Learned estimates of DFT results for possibly hypothetical materials (not first-principles results).

[ML-r²SCAN+rVV10] amorphous B73H19Hf8 at 2.428 g/cm³ (remark: a learned potential made the glass): elastic modulus (E) = 321 GPa
[ML-r²SCAN with HSE06 band edges] orthorhombic VTa₂N₅ (Cmcm), Ta self-interstitial (Taᵢ) (remark: further charges may be stable): (0/+1) thermodynamic transition level above the valence band edge = 1.79 eV
[ML-r²SCAN+rVV10] cubic In₈As₇P (F4̄3m): mean linear CTE at 300 K = 4.9 10⁻⁶/K
[ML-r2SCAN meta-GGA] amorphous SiO₂/HfO₂ interface modified by an oxide layer of 75 at.% Al and 25 at.% Pr on a cation basis (remark: a learned potential made the glass; this method failed a lab check; the HfO2 is largely crystalline): gate threshold voltage shift = -0.139 V
[ML-r2SCAN meta-GGA] amorphous Ta51Ti49 oxynitride with 31% N (remark: a learned potential made the glass): static dielectric constant = 28.5
[ML-r2SCAN meta-GGA] rhombohedral TiRaO₃ (R3m): mean linear CTE at 300 K = 10.6 10⁻⁶/K
[ML-r²SCAN+D4] monoclinic Zn₄La₅ (C2/m): modulus of elasticity in shear = 14.1 GPa
[ML-r2SCAN meta-GGA] amorphous Si72Mg19Al9 oxide (remark: a learned potential made the glass): static dielectric constant = 5.14